ML-r²SCAN+rVV10 gives the CuPd (110)/Zr-terminated 211 MAX-type Zr$_{2}$SnC (0001) interface a spacing of 2.31 Å.
ML-r²SCAN+rVV10 gives the Ce (111)/Al-terminated aluminium diboride-type AlB$_{2}$ (0001) interface a spacing of 2.42 Å.